{"compound": "CaSc15Ge32", "space_group": "Cm", "method": "ML-DFT-r2SCAN", "predicted band gap [eV]": 0.0}
{"compound": "CoBa2O2Cl2", "space_group": "I4/mmm", "method": "ML-r2SCAN+U+rVV10", "predicted band gap [eV]": 2.6}